Machine-learning estimates, not calculations

compound; space group; system; functional; remark; result
hexagonal GaN; -; pair made of S on the N site and Sr on the Ga site; estimated HSE06; -; pair binding energy (neutral pair from neutral constituents, positive means attraction) 2.95 eV
polar orthorhombic HfO2; -; diffusion of the As_O-V_O complex, 1+ charge state; surrogate r2SCAN; -; migration barrier 1.97 eV
monoclinic ZrO2; -; diffusion of interstitial Au, 1+ charge state; estimated r2SCAN; -; migration barrier 2.4 eV
alpha-Al2O3; R-3c; pair made of Sc on the Al site and Sc on the Al site; ML-predicted HSE06; shallow levels aren't counted; acceptor level (0/-1) above Ev 7.45 eV
A-type La2O3; -; pair made of Al on the La site and Ca on the La site; estimated HSE06; -; pair binding energy (neutral pair from neutral constituents, positive means attraction) 0.32 eV
diamond cubic Si; Fd-3m; pair made of a substitutional Pt atom and a substitutional Ti atom; ML-estimated HSE06; -; pair binding energy (neutral pair from neutral constituents, positive means attraction) 0.58 eV
bixbyite In2O3; -; pair made of Mn on the In site and an In-site vacancy; estimated HSE06; -; pair binding energy (Mn_In× + V_In′′′ ⇌ (Mn_In-V_In)′′′, positive means attraction) 0.32 eV
CuAu-type In0.5Ga0.5As; -; pair made of Cu on the Ga site and a N interstitial, an ordered alloy; ML-HSE06; -; pair binding energy (Cu_Ga′ + N_i× ⇌ (Cu_Ga-N_i)′, positive means attraction) 0.96 eV
2H-MoS2; -; pair made of N on the S site and Zr on the Mo site; surrogate HSE06; shallow levels aren't counted; double acceptor level (-1/-2) above Ev 0.44 eV
MgO; Fm-3m; pair made of Cd on the Mg site and a K interstitial; ML-estimated HSE06; shallow levels aren't counted; acceptor level (0/-1) below Ec 0.12 eV
zinc-blende GaAs; F-43m; Ga on As's site next to P on As's site; ML-HSE06; -; pair binding energy (neutral pair from neutral constituents, positive means attraction) 0.23 eV
alpha-quartz SiO2; -; pair made of As on the O site and C on the Si site; ML-predicted HSE06; -; pair binding energy (Fermi energy at the valence band edge, positive means attraction) 3.28 eV
zinc blende ZnS; -; diffusion of interstitial Zr, 4+ charge state; ML-estimated r2SCAN; -; migration barrier 1.74 eV
rhombohedral YOF; -; diffusion of the La_Y-V_Y complex, 3- charge state; ML-HSE06; -; migration barrier 3.09 eV
wurtzite ZnO; -; pair made of Nb on the Zn site and a Zn interstitial; estimated HSE06; -; pair binding energy (Nb_Zn•• + Zn_i•• ⇌ (Nb_Zn-Zn_i)••••, positive means attraction) -1.57 eV
zinc blende GaSb; -; pair made of Br on the Sb site and N on the Sb site; ML-estimated HSE06; -; pair binding energy (Br_Sb× + N_Sb× ⇌ (Br_Sb-N_Sb)×, positive means attraction) 0.35 eV